These calculated values have been blurred a little, so none is exact

Formula  Space group  Case  Theory  Result
monoclinic HfO2  -  C on O's site next to Ta on Hf's site  approximate HSE06  transition level above valence band (+2/-1) 2.72 eV
α-Al2O3  R-3c  Zr on Al's site next to Zr on Al's site  approximate HSE06  ε(0/-1) referenced to the valence band edge 6.75 eV